Estimated by a model fitted to DFT

{"compound": "film of CoSi2(110) (Fm-3m) on TmIn3(110) (Pm-3m)", "method": "estimated r2SCAN+rVV10", "interface separation energy [J m-2]": 2.34}
{"compound": "film of TaP(101) (I41md) on NaF(100) (Fm-3m)", "method": "estimated r2SCAN+rVV10", "remark": "this method failed a lab check: work of separation", "interface separation energy [J m-2]": 0.36}
{"compound": "Sr(111) on a TaC(001) substrate", "method": "estimated r2SCAN+rVV10", "remark": "this method has passed no lab check, and failed one on pairs that react", "work of interfacial separation per unit area [J m-2]": 1.45}
{"compound": "film of IrGe4(10-10) (P3121) on Sb2Te3(0001) (R-3m)", "method": "estimated r2SCAN+rVV10", "remark": "this method failed a lab check: work of separation", "interface separation energy [J m-2]": 0.73}
{"compound": "film of Ta2B(001) (I4/mcm) on PtP2(100) (Pa-3)", "method": "estimated r2SCAN+rVV10", "remark": "this method failed a lab check: work of separation", "interface separation energy [J m-2]": 4.25}
{"compound": "film of HoTl(100) (Pm-3m) on RuO2(100) (P42/mnm)", "method": "estimated r2SCAN+rVV10", "interface separation energy [J m-2]": 5.49}
{"compound": "Pm-3m Cu3Au(110) on P6/mmm HfB2(0001)", "method": "estimated r2SCAN+rVV10", "interface separation energy [J m-2]": 4.22}
{"compound": "film of Cu2SnTe3(010) (Imm2) on CsPbBr3(100) (Pm-3m)", "method": "estimated r2SCAN+rVV10", "remark": "this method failed a lab check: work of separation", "interface separation energy [J m-2]": 0.33}
{"compound": "P-6m2 TaN(10-10) on Pnma CaZrO3(010)", "method": "estimated r2SCAN+rVV10", "remark": "this method failed a lab check: work of separation", "interface separation energy [J m-2]": 1.77}
{"compound": "film of HfGe2(021) (Cmcm) on ZrS(001) (P4/nmm)", "method": "estimated r2SCAN+rVV10", "interface separation energy [J m-2]": 0.75}
{"compound": "P63/mmc Be(10-10) on P6/mmm ZrB2(0001)", "method": "estimated r2SCAN+rVV10", "interface separation energy [J m-2]": 4.08}
{"compound": "film of Al(110) (Fm-3m) on Nb3Te(100) (Pm-3n)", "method": "estimated r2SCAN+rVV10", "interface separation energy [J m-2]": 3.21}
{"compound": "film of Ti5Se4(110) (I4/m) on InSe(0001) (R3m)", "method": "estimated r2SCAN+rVV10", "remark": "this method failed a lab check: work of separation", "interface separation energy [J m-2]": 0.36}
{"compound": "Fd-3m NdPt2(111) on Pm-3m ZrRh3(110)", "method": "estimated r2SCAN+rVV10", "interface separation energy [J m-2]": 4.09}
{"compound": "film of TiSi2(001) (Cmcm) on Y4C5(110) (Pbam)", "method": "estimated r2SCAN+rVV10", "interface separation energy [J m-2]": 2.29}
{"compound": "film of TiTc(110) (Pm-3m) on Tb(10-11) (P63/mmc)", "method": "estimated r2SCAN+rVV10", "interface separation energy [J m-2]": 3.14}